Estimates for ideal, clean interfaces

According to ML-estimated r2SCAN+rVV10, PtSn(10-11) deposited on VB2(10-12) has a work of separation of 3.14 J/m².
At the ML-estimated r2SCAN+rVV10 level, BaCO3(001) deposited on Ba4Sb2O(101) shows a work of separation of 0.62 J/m².
According to ML-estimated r2SCAN+rVV10, Mn2Au(001) deposited on AlSb(110) (remark: this method failed a lab check: work of separation) has a work of separation of 2.04 J/m².
At the ML-estimated r2SCAN+rVV10 level, AgLaOS(102) deposited on CsCl(100) shows a work of separation of 0.5 J/m².
According to ML-estimated r2SCAN+rVV10, Ba4Sb2O(001) deposited on ZnTe(100) has a work of separation of 0.82 J/m².
According to ML-estimated r2SCAN+rVV10, Pm-3m TiRu(100) on R-3m RbSmSe2(0001) (remark: this method failed a lab check: work of separation) has a work of separation of 0.56 J/m².
According to ML-estimated r2SCAN+rVV10, Co2Si(100) deposited on TiSe2(0001) has a work of separation of 1.8 J/m².
At the ML-estimated r2SCAN+rVV10 level, PaAs(100) deposited on InSb(100) (remark: this method failed a lab check: work of separation) shows a work of separation of 1.03 J/m².
At the ML-estimated r2SCAN+rVV10 level, ZnO(0001)B deposited on hexagonal MoTe2(0001) shows a work of separation of 0.65 J/m².
At the ML-estimated r2SCAN+rVV10 level, a film of Be(0001) on V-terminated SrVO3(001) (cubic perovskite structure) (remark: this method has passed no lab check, and failed one on pairs that react) shows a work of separation of 1.62 J/m².
According to ML-estimated r2SCAN+rVV10, a film of Be(0001) on BaF2(110) (fluorite structure) (remark: this method failed a lab check: a work of adhesion's change between two substrates) has a work of separation of 0.28 J/m².
According to ML-estimated r2SCAN+rVV10, NiSi(001) deposited on V3Sb(110) has a work of separation of 4.71 J/m².
At the ML-estimated r2SCAN+rVV10 level, TiSe2(0001) deposited on AgInSe2(110) (remark: this method failed a lab check: work of separation) shows a work of separation of 0.23 J/m².
According to ML-estimated r2SCAN+rVV10, Fm-3m Yb(110) on Cmcm ScGe(010) has a work of separation of 1.54 J/m².
At the ML-estimated r2SCAN+rVV10 level, MgB2(10-11) deposited on BaNb4O6(001) shows a work of separation of 1.31 J/m².
According to ML-estimated r2SCAN+rVV10, LaB6(111) deposited on BaSnO3(100) (remark: this method failed a lab check: work of separation) has a work of separation of 1.74 J/m².